Rough figures, taken from calculations and perturbed at random

crystal; space group; case; functional; remark; pair binding energy for Mg_Hf^+ + Sn_Hf^0 ⇌ (Mg_Hf-Sn_Hf)^+ (energy released on pairing) [eV]
monoclinic HfO2; P21/c, monoclinic; complex formed by a substitutional Mg impurity at the Hf site and a substitutional Sn impurity at the Hf site; approximate HSE06; "the host may rearrange around Mg_Hf–Sn_Hf(+1); a lower state of Mg_Hf–Sn_Hf(+1) may be missing; the host may rearrange around Mg_Hf(+1)"; 0.26